Gd5Y15SbP3S16 (Pm) by ML-r2SCAN -> reflectance at 633 nm 48 %